Estimates for ideal, clean interfaces

| compound | theory | remark | result |
|---|---|---|---|
| P-421c Pd4Se(100) on P63/mmc YCuO2(10-10) | ML-r2SCAN+rVV10 | this method failed a lab check: work of separation | work of separation (WoS) 1.4 J/m^2 |
| Yb (111) on a CaIr$_2$P$_2$ (0001) substrate | ML-r2SCAN+rVV10 | this method failed a lab check: work of separation | work of separation (WoS) 2.46 J/m^2 |
| Pd (110) on a Nb$_5$B$_6$ (010) substrate | ML-r2SCAN+rVV10 | - | work of separation (WoS) 4.98 J/m^2 |
| TbMg (111) on a K$_2$S (111) substrate | ML-r2SCAN+rVV10 | this method failed a lab check: work of separation | work of separation (WoS) 0.86 J/m^2 |
| InOF (011) on a BiPO$_4$ (10$\bar{1}$0) substrate | ML-r2SCAN+rVV10 | - | work of separation (WoS) 1.1 J/m^2 |
| MgTe$_2$ (110) on a LiAlSi (110) substrate | ML-r2SCAN+rVV10 | - | work of separation (WoS) 1.02 J/m^2 |
| interface between Na (110) and rock salt-structured TaN (110) | ML-r2SCAN+rVV10 | this method has passed no lab check, and failed one on pairs that react | interfacial cleavage energy 1.78 J/m^2 |
| cubic HfO$_2$ (111) on a MgH$_2$ (100) substrate | ML-r2SCAN+rVV10 | - | work of separation (WoS) 0.95 J/m^2 |
| P-62m TaN(11-20) on P63/mmc Tc(0001) | ML-r2SCAN+rVV10 | - | work of separation (WoS) 3.48 J/m^2 |
| ScNbO$_4$ (110) on a Cs$_2$PbCl$_6$ (110) substrate | ML-r2SCAN+rVV10 | - | work of separation (WoS) 0.34 J/m^2 |
| Pm-3m MgAg(100) on Im-3m Ta(110) | ML-r2SCAN+rVV10 | - | work of separation (WoS) 2.8 J/m^2 |
| I4/mcm CoSn2(101) on P4/nmm Ba2OTe(001) | ML-r2SCAN+rVV10 | this method failed a lab check: work of separation | work of separation (WoS) 0.43 J/m^2 |